Values estimated by a neural network for possibly hypothetical materials.

crystal	space group	system	theory	remark	result
SnS monolayer/Zn(0001) interface	-	-	ML-r²SCAN+rVV10 with HSE06 band edges	this method failed a lab check	electron Schottky barrier 0.89 eV
non-crystalline Si$_{21.1}$B$_{7.6}$Ti$_{5.9}$O$_{65.4}$	-	-	ML-r²SCAN+rVV10	a learned potential made the glass	density (d) 2.32 g cm⁻³
AuSb$_2$/GaN(000$\bar{1}$) interface	-	-	ML-r²SCAN with HSE06 band edges	this method failed a lab check	electron Schottky barrier 1.53 eV
Sr6Ti6Al5Ga8	Pmmm	-	ML-r²SCAN	-	formation energy from the elements -0.40 eV/atom
K3Rb2Li15Si5S20	Cm	-	ML-r²SCAN	-	ion-clamped dielectric constant (r²SCAN) 3.56
(011) K$_2$Cu(CO$_3$)$_2$·4H$_2$O surface	P2$_1$/c	from the bulk band edges	ML-r²SCAN+U+rVV10	-	E$_{vac}$ − E$_{VBM}$ 5.16 eV
Ca$_5$Ge$_2$Bi	I4/mcm	-	ML-r²SCAN	-	bare plasma frequency ω$_{pl}$ 0.53 eV
Ca2MnCo3	R-3m	(01-12) surface	ML-r²SCAN	-	surface formation energy 1.00 J/m²
(01$\bar{1}$) Y$_4$Ni$_3$B$_{10}$Rh$_3$ surface	P$\bar{1}$	-	ML-r²SCAN	-	surface formation energy 1.93 J/m²
BiAgSe2	Pnma	-	ML-r²SCAN	-	ion-clamped dielectric constant (r²SCAN) 13.3
SrInAgCl$_6$	P312	-	ML-HSE	-	estimated bandgap energy 3.95 eV
(10$\bar{3}$) MgCdZnAs$_2$ surface	P2$_1$/m	-	ML-r²SCAN+rVV10	-	surface formation energy 0.65 J/m²